At the ML-DFT (r2SCAN) level, a neutral Nb vacancy in Nb8Na in I4/mmm (Nb-rich) shows a defect formation energy of 2.12 eV. At the ML-DFT (r2SCAN) level, a neutral missing N atom in Ti$_{29}$N$_{35}$ in I4/m, no. 87 (μ_N at the N-rich limit) shows a defect formation energy of 1.29 eV. According to ML-r²SCAN+rVV10, a neutral missing Al atom in InAl$_{3}$As$_{4}$ in P-43m, no. 215 (μ_Al at the Al-rich limit) has a defect formation energy of 4.61 eV. At the ML-r²SCAN+rVV10 level, a neutral Se vacancy in Ba9Bi2Se6 in P21/c (Se-rich) shows a defect formation energy of 4.90 eV. At the ML-DFT (r2SCAN) level, a neutral N vacancy in Nb3V3N4 in C2/m (N-rich) shows a defect formation energy of 2.54 eV. At the ML-DFT (r2SCAN) level, a neutral missing Te atom in Tl$_{2}$Hg$_{3}$Te$_{4}$ in C2/c, no. 15 (μ_Te at the Te-rich limit) shows a defect formation energy of 1.25 eV. At the ML-r²SCAN+rVV10 level, a neutral missing Zn atom in Cd$_{12}$Zn$_{4}$TeS$_{15}$ in R3m, no. 160 (μ_Zn at the Zn-rich limit) shows a defect formation energy of 2.83 eV. At the ML-r²SCAN+U level, a neutral missing O atom in CsLiMnP$_{2}$O$_{6}$ in P2$_{1}$/c, no. 14 (μ_O at the O-rich limit) shows a defect formation energy of 4.63 eV. At the ML-r²SCAN+U level, a neutral Ca vacancy in CaNbO3 in Pnma (Ca-rich) shows a defect formation energy of 2.63 eV. According to ML-DFT (r2SCAN), a neutral missing O atom in FeGa$_{8}$Si$_{7}$O$_{28}$ in P1, no. 1 (μ_O at the O-rich limit) has a defect formation energy of 1.79 eV. According to ML-DFT (r2SCAN), a neutral missing Cu atom in LaCu in Cmcm, no. 63 (μ_Cu at the Cu-rich limit) has a defect formation energy of 0.61 eV. According to ML-DFT (r2SCAN), a neutral O vacancy in La2RhO4 in I4/mmm (O-rich) has a defect formation energy of 3.44 eV. At the ML-DFT (r2SCAN) level, a neutral missing Fe atom in Sc$_{8}$Fe$_{2}$Pt in C2/m, no. 12 (μ_Fe at the Fe-rich limit) shows a defect formation energy of 0.87 eV. According to ML-DFT (r2SCAN), a neutral S vacancy in Na12BaY13SbS25 in C2/m (S-rich) has a defect formation energy of 5.08 eV. According to ML-r²SCAN+rVV10, a neutral missing Ag atom in Ag$_{2}$BeGeTe$_{2}$S$_{2}$ in P-1, no. 2 (μ_Ag at the Ag-rich limit) has a defect formation energy of 0.47 eV. According to ML-DFT (r2SCAN), a neutral missing O atom in La$_{4}$Ga$_{2}$O$_{9}$ cuspidine (μ_O at the O-rich limit) has a defect formation energy of 4.42 eV.